Estimates from a network trained on simulations for known or invented materials.

Sc$_3$CoSb$_2$ (P4/mmm) by ML-DFT-r2SCAN -> lowest plasmon 15.3 eV
HfNi$_4$Au (F-43m) by ML-DFT-r2SCAN -> lowest plasmon 10.6 eV
Ca$_8$PtAu$_2$ (C2/m) by ML-DFT-r2SCAN -> lowest plasmon 8.2 eV
La2Y3Zr3Ta (P-3m1) by ML-DFT-r2SCAN -> lowest plasmon 12.1 eV
Ba$_2$Pt$_3$In$_5$ (Ibam) by ML-DFT-r2SCAN -> lowest plasmon 10.9 eV
Sr3Pd3Ge (Cmcm) by ML-DFT-r2SCAN -> lowest plasmon 9.7 eV
HfTi$_2$Zn$_3$ (P4/mmm) by ML-DFT-r2SCAN -> lowest plasmon 15.4 eV
Sr3Ni6PtB2 (R-3m) by ML-DFT-r2SCAN -> lowest plasmon 11.0 eV
TcNi$_{16}$Bi$_8$Ru$_7$ (P-4) by ML-DFT-r2SCAN -> lowest plasmon 16.6 eV
CaPdMg$_4$ (Cmcm) by ML-DFT-r2SCAN -> lowest plasmon 10.1 eV
Ca$_4$SrAl$_2$ (R-3m) by ML-DFT-r2SCAN -> lowest plasmon 10.2 eV
Pd3Ni4Cr2 (C2/m) by ML-DFT-r2SCAN -> lowest plasmon 9.7 eV
Sr2Ni3AlAs4 (P-4m2) by ML-DFT-r2SCAN -> lowest plasmon 15.9 eV
RbPt$_4$Ge$_4$ (I4/m) by ML-DFT-r2SCAN -> lowest plasmon 13.9 eV
InV4Te8 (F-43m) by ML-r2SCAN+rVV10 -> lowest plasmon 17.6 eV
Sc3Pd3Ge2B (P-62m) by ML-DFT-r2SCAN -> lowest plasmon 15.5 eV
Zn$_4$Ni (I4/mmm) by ML-DFT-r2SCAN -> lowest plasmon 13.0 eV
CaMg9Y3 (C2/m) by ML-DFT-r2SCAN -> lowest plasmon 11.0 eV
ZrInSi (Cmcm) by ML-DFT-r2SCAN -> lowest plasmon 15.5 eV
Nb$_2$V$_3$Ir (P6$_3$/mmc) by ML-DFT-r2SCAN -> lowest plasmon 11.5 eV
ScZr$_2$Ru (P4mm) by ML-DFT-r2SCAN -> lowest plasmon 12.9 eV
ScRhAuPd (I-4m2) by ML-DFT-r2SCAN -> lowest plasmon 10.3 eV
Ag$_2$Au$_4$AlSn (R-3m) by ML-DFT-r2SCAN -> lowest plasmon 10.8 eV
Zr$_{16}$Ga$_3$Cu$_4$Ge$_9$ (P-31m) by ML-DFT-r2SCAN -> lowest plasmon 17.1 eV
Y$_2$CoNiRh (C2/m) by ML-DFT-r2SCAN -> lowest plasmon 11.2 eV
RuO$_{15}$ (P6$_3$/mmc) by ML-DFT-r2SCAN -> lowest plasmon 1.8 eV
CaRhGe$_4$ (C2/m) by ML-DFT-r2SCAN -> lowest plasmon 16.2 eV
Ba2MgOsO6 (I4/mmm) by ML-r2SCAN+U -> lowest plasmon 0.7 eV
Ca$_4$La$_3$Sc$_2$In$_3$Ir$_8$ (R3m) by ML-DFT-r2SCAN -> lowest plasmon 11.8 eV
Zr$_2$GaNi$_4$Pt (P4$_2$/mnm) by ML-DFT-r2SCAN -> lowest plasmon 14.5 eV
V$_9$Zn (I-4m2) by ML-DFT-r2SCAN -> lowest plasmon 14.6 eV
titanium monotelluride (TiTe) (P1) by ML-DFT-r2SCAN -> lowest plasmon 18.0 eV